ML-HSE06 hybrid DFT predicts that Br on Se's site in Ag2CdSiSe4 (Pmn21) (remark: further charges may be stable) has an acceptor ionization energy (-/0) of 1.52 eV.
ML-HSE06 hybrid DFT predicts that interstitial H in Lu(SeO3)F (P21/m) (remark: further charges may be stable) has an acceptor ionization energy (-/0) of 3.35 eV.
ML-HSE06 hybrid DFT predicts that Zn at the Si position in Ti2Pt2SnSi (titanium platinum tin silicide) (Pm) (remark: further charges may be stable) has an acceptor ionization energy (-/0) of 0.09 eV.
ML-r²SCAN with HSE06 band edges predicts that C on O's site in Bi2P4O13 (C2/c) (remark: further charges may be stable) has an acceptor ionization energy (-/0) of 2.85 eV.
ML-HSE06 hybrid DFT predicts that N on O's site in Tl2WO6 (P42/mnm) (remark: further charges may be stable) has an acceptor ionization energy (-/0) of 1.36 eV.
ML-r²SCAN with HSE06 band edges gives Be on B's site in C6H21BN3P (Cc) (remark: further charges may be stable) an acceptor ionization energy (-/0) of 2.50 eV.
ML-r²SCAN with HSE06 band edges predicts that a Ta-site vacancy in Ag3TaSe4 (silver tantalum selenide) (P-43m) (remark: further charges may be stable) has an acceptor ionization energy (-/0) of 0.96 eV.
ML-DD-RSH-CAM predicts that Cr on Mg's site in MgBe3Te4 (P-43m) (remark: further charges may be stable) has an acceptor ionization energy (-/0) of 1.70 eV.
ML-HSE06 hybrid DFT gives Rb at the Ba position in Ba4Fe2O7 (barium iron oxide) (P2_1/c) (remark: further charges may be stable) an acceptor ionization energy (-/0) of 0.52 eV.
ML-HSE06 hybrid DFT gives Ac at the Al position in Al2BiSb (aluminum bismuth antimonide) (I-42d) (remark: further charges may be stable) an acceptor ionization energy (-/0) of 1.30 eV.
ML-r²SCAN with HSE06 band edges predicts that Co at the Zn position in Zn3SeS2 (Cc) (remark: further charges may be stable) has an acceptor ionization energy (-/0) of 2.60 eV.
ML-r²SCAN with HSE06 band edges predicts that Na on Ba's site in BaSrAg2Te2F2 (P4mm) (remark: further charges may be stable) has an acceptor ionization energy (-/0) of 0.06 eV.
ML-r²SCAN with HSE06 band edges gives Si on As's site in Cd3(AsO4)2 (P21/c) (remark: further charges may be stable) an acceptor ionization energy (-/0) of 1.44 eV.
ML-r²SCAN with HSE06 band edges predicts that a Ti-on-Zr antisite defect in Zr9Ti3Co12MoO39 (P-1) (remark: further charges may be stable) has an acceptor ionization energy (-/0) of 2.17 eV.
ML-HSE06 hybrid DFT predicts that Li at the Be position in Be4MnO5 (beryllium manganese oxide) (P2_1) (remark: further charges may be stable) has an acceptor ionization energy (-/0) of 0.68 eV.
ML-HSE06 hybrid DFT gives F at the S position in Ag2SiSeS2 (Imm2) (remark: further charges may be stable) an acceptor ionization energy (-/0) of 1.24 eV.
ML-HSE06 hybrid DFT gives interstitial H in PbTiO3 (lead titanium oxide) (I4/m) (remark: further charges may be stable) an acceptor ionization energy (-/0) of 3.39 eV.
ML-HSE06 hybrid DFT predicts that Ca on U's site in Ca3UO6 (R-3) (remark: further charges may be stable) has an acceptor ionization energy (-/0) of 1.49 eV.
ML-HSE06 hybrid DFT predicts that Li at the Ca position in CaZnSi2O6 (C2/c) (remark: further charges may be stable) has an acceptor ionization energy (-/0) of 0.71 eV.
ML-HSE06 hybrid DFT predicts that Mn at the In position in garnet-type Ca3In2Si3O12 (remark: further charges may be stable) has an acceptor ionization energy (-/0) of 3.06 eV.
ML-r²SCAN with HSE06 band edges gives a Li-on-Zn antisite defect in Li2MgZn2Cl8 (lithium magnesium zinc chloride) (Fd-3m) (remark: further charges may be stable) an acceptor ionization energy (-/0) of 1.42 eV.
ML-DD-RSH-CAM gives a P-site vacancy in RuGe4P4 (P1) (remark: further charges may be stable) an acceptor ionization energy (-/0) of 0.77 eV.
ML-HSE06 hybrid DFT predicts that S vacancy in MoSeS (P-3m1) (remark: further charges may be stable) has an acceptor ionization energy (-/0) of 0.87 eV.
ML-HSE06 hybrid DFT gives S vacancy in Na4Zn3S5 (Pnma) (remark: further charges may be stable) an acceptor ionization energy (-/0) of 3.13 eV.